Calculated results with some random noise added

beta-Ga2O3, Ga vacancy as a nearest neighbour of the Zr-on-Ga substitution | approximate HSE06 (remark: Zr_Ga–v_Ga can rearrange into a lower defect; v_Ga can rearrange into a lower defect) | binding energy (attraction positive) for Zr_Ga(+1) + v_Ga(-3) → Zr_Ga–v_Ga(-2) 1.52 eV
HfZrO4 (space group Pc), substitutional Mg on the Hf site immediately neighbouring the N-on-O substitution, an ordered alloy | approximate HSE06 (remark: the host may rearrange around Mg_Hf–N_O(0)) | +2/0 level relative to the VBM 2.11 eV